Surrogate-model predictions for possibly hypothetical materials (not simulated directly)

formula & symmetry & functional & elastic constant C$_{33}$ [GPa] \\
\hline
Y$_{6}$FeS$_{2}$ & R3m, No. 160 & ML-r2SCAN+rVV10 & 91 \\
Zr$_{2}$RhCu & P2$_{1}$/m, No. 11 & ML-r²SCAN & 188 \\
orthorhombic neodymium ruthenium hydride NdRu2H2 & Fddd & ML-r²SCAN & 205 \\
Ta$_{2}$PdAlSn$_{2}$ & I$\bar{4}$2d, No. 122 & ML-r²SCAN & 214 \\